Machine-learning estimates, not calculations

MoGe2(001) [Pnma] deposited on Mg(10-11) [P6_3/mmc] was studied in surrogate r2SCAN+rVV10, where its work of separation (WoS) equals 2.34 J/m2.

Im-3m Ta(100) on I41/a BaAu2O4(100) was studied in surrogate r2SCAN+rVV10 (remark: this method failed a lab check: work of separation), where its work of separation (WoS) equals 5.21 J/m2.

Within surrogate r2SCAN+rVV10, IrO2(100) [P4_2/mnm] deposited on Cs2P3(111) [Fmmm] (remark: this method failed a lab check: work of separation) is found to have a work of separation (WoS) of 1.07 J/m2.

CuAlS2(110) [I-42d] deposited on MgSc2S4(110) [Fd-3m] was studied in surrogate r2SCAN+rVV10, where its work of separation (WoS) equals 0.72 J/m2.

Hf2S(0001) [P6_3/mmc] deposited on PdSb2(111) [Pa-3] was studied in surrogate r2SCAN+rVV10, where its work of separation (WoS) equals 3.55 J/m2.

Pnnm Bi2O2S(021) on R-3m NaInSe2(01-12) was studied in surrogate r2SCAN+rVV10, where its work of separation (WoS) equals 0.43 J/m2.

Au(110) [Fm-3m] deposited on Ba2CaWO6(110) [I4/m] was studied in surrogate r2SCAN+rVV10 (remark: this method failed a lab check: work of separation), where its work of separation (WoS) equals 1.09 J/m2.

Within surrogate r2SCAN+rVV10, Ag(100) [Fm-3m] deposited on Sb2Te(0001) [P-3m1] is found to have a work of separation (WoS) of 1.03 J/m2.

RhTe(10-10) [P6_3/mmc] deposited on Mg2Ge(110) [Fm-3m] was studied in surrogate r2SCAN+rVV10 (remark: this method failed a lab check: work of separation), where its work of separation (WoS) equals 1.03 J/m2.

Pm-3m Ni3Si(100) on P63/mmc MgMoN2(0001) was studied in surrogate r2SCAN+rVV10 (remark: this method failed a lab check: work of separation), where its work of separation (WoS) equals 2.51 J/m2.

Within surrogate r2SCAN+rVV10, WN(10-10) [P-6m2] deposited on Nb(110) [Im-3m] is found to have a work of separation (WoS) of 4.13 J/m2.

P63/mmc Ru(0001) on Fm-3m BaSe(100) was studied in surrogate r2SCAN+rVV10 (remark: this method failed a lab check: work of separation), where its work of separation (WoS) equals 1.23 J/m2.

Cu(100) [Fm-3m] deposited on RbTmO2(0001) [R-3m] was studied in surrogate r2SCAN+rVV10 (remark: this method failed a lab check: work of separation), where its work of separation (WoS) equals 0.41 J/m2.

MgCu2(111) [Fd-3m] deposited on Sb2Te3(0001) [R-3m] was studied in surrogate r2SCAN+rVV10 (remark: this method failed a lab check: work of separation), where its work of separation (WoS) equals 1.13 J/m2.

Pd(100) [Fm-3m] deposited on K2PdCl6(100) [Fm-3m] was studied in surrogate r2SCAN+rVV10 (remark: this method failed a lab check: work of separation), where its work of separation (WoS) equals 0.59 J/m2.

Within surrogate r2SCAN+rVV10, Nb3B2(110) [P4/mbm] deposited on PbF4(001) [I4/mmm] (remark: this method failed a lab check: work of separation) is found to have a work of separation (WoS) of 6.51 J/m2.

Within surrogate r2SCAN+rVV10, TmTl(100) [Pm-3m] deposited on YSi(010) [Cmcm] is found to have a work of separation (WoS) of 2.14 J/m2.

Within surrogate r2SCAN+rVV10, SmSI(0001) [R-3m] deposited on K2Se(111) [Fm-3m] is found to have a work of separation (WoS) of 0.21 J/m2.

Within surrogate r2SCAN+rVV10, NaYS2(10-14) [R-3m] deposited on Rb2Se3(010) [Cmc2_1] is found to have a work of separation (WoS) of 0.59 J/m2.

Pd3Sn(100) [Pm-3m] deposited on Gd2BiO2(001) [I4/mmm] was studied in surrogate r2SCAN+rVV10, where its work of separation (WoS) equals 3.5 J/m2.

Within surrogate r2SCAN+rVV10, Ba3As2O8(0001) [R-3m] deposited on BaAgSb(0001) [P6_3/mmc] is found to have a work of separation (WoS) of 0.71 J/m2.

Within surrogate r2SCAN+rVV10, Ac(111) [Fm-3m] deposited on Rb2PbCl6(111) [Fm-3m] (remark: this method failed a lab check: work of separation) is found to have a work of separation (WoS) of 2.86 J/m2.

Within surrogate r2SCAN+rVV10, TiSi2(001) [Fddd] deposited on HfS2(0001) [P-3m1] (remark: this method failed a lab check: work of separation) is found to have a work of separation (WoS) of 0.7 J/m2.

TaGe2(0001) [P6_222] deposited on Ca2PI(0001) [R-3m] was studied in surrogate r2SCAN+rVV10 (remark: this method failed a lab check: work of separation), where its work of separation (WoS) equals 0.49 J/m2.